| compound | theory | remark | electron barrier from the first layer into the second [eV] |
|---|---|---|---|
| ZnSe0.6875Te0.3125/GaP0.6875Sb0.3125 on In0.1875Al0.8125As(001) | ML-HSE06 + SOC | this method failed a lab check | 0.1 |
| Zn$_x$Cd$_{1-x}$Se (x = 0.3125)/AlAs$_{1-x}$Sb$_x$ (x = 0.5625) heterostructure, (001) orientation, at the in-plane lattice constant of InP | ML-HSE06 + SOC | this method failed a lab check | 0.9 |